Estimates from a network trained on simulations for materials that may not exist (not first-principles results):

ML-DFT (PBEsol) run on Sc6OZr2(010) (Amm2, No. 38) finished: specific surface energy = 1.44 J/m^2
ML-DFT (r2SCAN) run on KTlRe2O8 (P21), (10-1) surface finished: specific surface energy = 0.15 J/m^2
ML-DFT (r2SCAN) run on SnTi7O16 (P1), (001) surface finished: specific surface energy = 1.15 J/m^2
ML-DFT (r2SCAN) run on magnesium platinum silicide Mg2Pt4Si (P4/mmm, No. 123), (113) facet finished: specific surface energy = 1.53 J/m^2
ML-r²SCAN+U run on Mg4SrO5 (P3112), (0001) surface finished: specific surface energy = 1.04 J/m^2
ML-DFT (r2SCAN) run on KBa4Ge2ON5 (P-1), (-141) surface finished: specific surface energy = 0.54 J/m^2
ML-r²SCAN+rVV10 run on intermetallic La2Ta2Pd10Au7(20-21) (P-62m, No. 189) finished: specific surface energy = 1.65 J/m^2
ML-DFT (r2SCAN) run on manganese gallium nitride MnGa35N36 (Cm, No. 8), (112) facet finished: specific surface energy = 1.85 J/m^2
ML-DFT (r2SCAN) run on YPaSc (Pnma), (101) surface finished: specific surface energy = 1.23 J/m^2
ML-DFT (r2SCAN) run on RbSrScMoO6(11-20) (P63mc, No. 186) finished: specific surface energy = 0.74 J/m^2
ML-r²SCAN+rVV10 run on chromium zirconium iodide CrZr6I12 (R-3, No. 148), (0001) facet finished: specific surface energy = 0.14 J/m^2
ML-DFT (r2SCAN) run on FeNiIn2 (P4/mmm), (211) surface finished: specific surface energy = 1.07 J/m^2
ML-DFT (r2SCAN) run on RbRaYWO6(210) (F-43m, No. 216) finished: specific surface energy = 1.18 J/m^2
ML-r²SCAN+rVV10 run on La2In3Bi3 (Pmmm), (001) surface finished: specific surface energy = 0.74 J/m^2
ML-DFT (r2SCAN) run on Sc3NiCu (P21/m), (100) surface finished: specific surface energy = 1.31 J/m^2
ML-DFT (r2SCAN) run on Sr8BiFe11O24Se2(121) (P-4, No. 81) finished: specific surface energy = 0.88 J/m^2
ML-r²SCAN+rVV10 run on cesium copper chloride Cs2CuCl5 (I4mm, No. 107), (100) facet finished: specific surface energy = 0.22 J/m^2
ML-DFT (r2SCAN) run on intermetallic Ta3Nb2W3(121) (Immm, No. 71) finished: specific surface energy = 2.95 J/m^2
ML-DFT (r2SCAN) run on magnesium beryllium cadmium selenide Mg2Be5Cd3Se10 (P1, No. 1), (110) facet finished: specific surface energy = 0.42 J/m^2
ML-r²SCAN+rVV10 run on BW6S8 (R-3), (0001) surface finished: specific surface energy = 0.54 J/m^2
ML-DFT (r2SCAN) run on Zr2Ta3Ir (P63/mmc), (10-10) surface finished: specific surface energy = 2.47 J/m^2
ML-DFT (r2SCAN) run on TeSF4(112) (I4, No. 79) finished: specific surface energy = 0.07 J/m^2
ML-DFT (r2SCAN) run on BaMnSeF (Cmme), (010) surface finished: specific surface energy = 0.54 J/m^2
ML-DFT (r2SCAN) run on Ti12Sn3SiO32 (C2), (011) surface finished: specific surface energy = 1.20 J/m^2